Throughout this document, values are a machine-learned model's estimates of what the named functional would produce, not calculations or measurements. Some random noise has been added.

The table lists the ML-estimated r2SCAN interfacial work of separation (both surfaces relaxed, impurity retained by the one that binds it more strongly) for the Pd(001)/polar orthorhombic hafnia-structured ZrO2(110) stack with F at a dose of 1.1e15 cm^-2 between the layers (remark: not checked against measurements) as about 1.4 J/m^2.
Result for the NiAl(110)-on-CoSi(001) interface carrying 7.8e14 Cl atoms per square centimetre (remark: not checked against measurements), ML-estimated r2SCAN level, relaxed separation work (lower of the values for leaving the impurity on the film or on the substrate): 0.15 J/m^2.
Q: What is the ML-estimated r2SCAN separation energy per unit area (after relaxation, impurity kept on the side that minimizes the energy) for NbC(110) coated with Au(111), with N at a coverage of 3/4 ML at the boundary (remark: not checked against measurements)? A: 0.14 J/m^2.
In the ML-estimated r²SCAN+rVV10 description of an overlayer of Cr(110) on baddeleyite-structured ZrO2(111) with 1.2e15 atoms/cm² of Mg at the buried interface (remark: this method failed a lab check: a work of adhesion's change between two substrates), the relaxed adhesion energy (work per area to split the interface, minimized over which surface keeps the impurity) is 1.4 J/m^2.
Based on ML-estimated r2SCAN, the interfacial work of separation for the Mo(110)/NbC(001) interface after the addition of 4.0 atoms of B per square nanometre (remark: not checked against measurements) is estimated at 2.9 J/m^2.
The ML-estimated r2SCAN functional places the interfacial work of separation for the Pd(111)/MoB2(10-14) interface after the addition of an amount of O equivalent to 0.75 ML (remark: not checked against measurements) at 0.8 J/m^2.
With exchange and correlation described by ML-estimated r²SCAN+rVV10, the film-substrate work of separation (including relaxation, with the impurity remaining on the surface where it is more stable) for Cu(111) in contact with Hf-ended HfB2(0001) across an interface containing P at 11.8 atoms per nm² (remark: this method has passed no lab check, and failed one on pairs that react) is 2.2 J/m^2.
The short answer is that the ML-estimated r²SCAN+rVV10 work of adhesion (energy per area to part the interface into relaxed surfaces, leaving the impurity where the energy is lower) for an overlayer of Au(111) on Pt-ended PtCoO2(0001) with H impurities at 6.3e14 cm⁻² at the buried interface (remark: this method has passed no lab check, and failed one on pairs that react) is 1.90 J/m^2.
For the interfacial work of separation for a film of W(110) on ZrC(001) with a sheet density of 1.4e15 F atoms per cm² at the interface (remark: not checked against measurements), the ML-estimated r2SCAN value is about 0.81 J/m^2.
In the ML-estimated r2SCAN description of the interface between Sn(100) and LiTaO3(11-20) containing 0.42 ML of C (remark: not checked against measurements), the relaxed separation energy per unit area is 0.67 J/m^2.
For Cu(111) on ε-TaN-structured TaN(11-20) with 7.7 atoms of S per square nanometre trapped beneath the film (remark: not checked against measurements), we find the ML-estimated r2SCAN work of separation after relaxation to be 0.2 J/m^2.
Next is W(110) on Ti5Si3(10-10) with 9.2e14 atoms/cm² of S trapped beneath the film (remark: this method has passed no lab check, and failed one on pairs that react), where ML-estimated r²SCAN+rVV10 puts the work of adhesion (energy per area to part the interface into relaxed surfaces, leaving the impurity where the energy is lower) at 1.03 J/m^2.
Density functional theory with ML-estimated r²SCAN+rVV10 puts the relaxed adhesion energy (work per area to split the interface, minimized over which surface keeps the impurity) for the CuAu(101)/TaC(001) stack with Zr at 5.0 atoms per nm² between the layers (remark: this method has passed no lab check, and failed one on pairs that react) at 2.81 J/m^2.
The entry for Ti-ended Ti2SC(0001) covered first with 1.5e15 atoms/cm² of N and then with Ag(111) (remark: this method has passed no lab check, and failed one on pairs that react) records the ML-estimated r²SCAN+rVV10 work of separation as 1.0 J/m^2.
